## CePIn2 (Fm-3m)
ML-r²SCAN results
plasma frequency: 3.60 eV

## glassy Ta-Te-S (34 at.% Te and 15 at.% S, balance Ta)
ML-r²SCAN results
remark: a learned potential made the glass
static dielectric constant: 19.8